Approximate values from a learned model for materials that may not exist (not simulated directly).

ML-r²SCAN+rVV10 run on film of Ti5Al2C3(0001) on rhombohedral CuAlO2(01-12) finished: shortest nearest-neighbor distance across the interface = 2.02 Å
ML-r²SCAN+rVV10 run on film of BeSiN2(010) on ZnSiAs2(101) finished: shortest nearest-neighbor distance across the interface = 1.99 Å
ML-r²SCAN+rVV10 run on film of LaYO3(110) on SrSe(100) finished: shortest nearest-neighbor distance across the interface = 2.43 Å
ML-r²SCAN+rVV10 run on film of hexagonal Co(0001) on Li2ZrF6(10-11) finished: shortest nearest-neighbor distance across the interface = 2.19 Å